Rough figures, taken from calculations and perturbed at random

2H-molybdenum(IV) sulfide, O–C defect pair (O_S–C_S) by approximate HSE (remark: C_S–O_S(0) has its parts in two layers) => pairing energy (C_S^{0} + O_S^{0} ⇌ (C_S-O_S)^{0}, positive means attraction) 0.06 eV